Note: every value here is a machine-learned estimate of the named method's result; none was calculated or measured. Some random noise has been added.

The estimated HSE06 result for the pair binding energy (energy of the isolated neutral defects minus that of the neutral pair) of the nearest-neighbour configuration of a single Au interstitial and the Pt-on-Si substitution in SiGe (F-43m) is about 1.45 eV.
Evaluating the binding energy (cost of moving the two defects far apart, all species neutral) for an interstitial H atom directly beside the Ti_Ge substitutional defect in Ge (Fd-3m) with estimated HSE06 gives 1.5 eV.
Question: For the nearest-neighbour pair of Sc on the Si sublattice and an interstitial N atom in silicon, what is the association energy (energy released on pairing, with all species neutral) in estimated HSE06? Answer: 1.93 eV.
Within the estimated HSE06 approximation, the binding energy (cost of moving the two defects far apart, all species neutral) for vanadium at an interstitial site in the first coordination shell of the Sb-on-Ge substitution in Ge takes the value 0.41 eV.
The estimated HSE06 data give the interstitial-to-cluster binding energy for a complex of one vacancy and one In on adjoining lattice sites in Si with an extra vanadium atom between lattice sites attached (remark: all defects neutral) as about 1.91 eV.
Estimated HSE06 | the defect in Ge made by adding the W interstitial to a single PV defect | interstitial detachment energy (cost of moving the added interstitial far from the cluster, all species neutral) | about 4.0 eV
In the case of a single Al interstitial and an extra Ag atom between lattice sites on neighbouring sites in germanium, the neutral binding energy (referenced to the two isolated neutral defects, positive if pairing is favoured) from estimated HSE06 is 0.99 eV.
For the incremental binding energy (separate cluster and interstitial minus the combined complex, all neutral) for an extra Ag atom between lattice sites added to a vacant site bordered by two Zn in substitutional positions in Ge (Fd-3m), the estimated HSE06 value is 3.32 eV.
Applied to a complex of the Fe-on-Si substitution and substitutional H on the Ge site at nearest-neighbour separation in SiGe (remark: all defects neutral), estimated HSE06 gives the pair binding energy as about 1.6 eV.
Our estimated HSE06 estimate of the binding energy (neutral pair relative to its separate neutral parts, positive if bound) for a single Mn atom replacing Ge adjacent to Ru occupying one Si site in SiGe is about 1.3 eV.
Entry for a single Ru interstitial in the first coordination shell of substitutional W on the Si site in silicon: estimated HSE06 defect binding energy (pair and separate parts all uncharged, positive means bound) = 1.9 eV.
System: a vacant lattice site and a single Pt atom replacing Ge side by side in germanium; functional: estimated HSE06; neutral binding energy (referenced to the two isolated neutral defects, positive if pairing is favoured): about 1.4 eV.
Estimated HSE06 predicts the sequential binding energy (energy with which the preformed neutral cluster holds one further neutral interstitial) for silicon containing the Ni_i defect attached to the dopant-decorated vacancy Sb2V to be 2.7 eV.
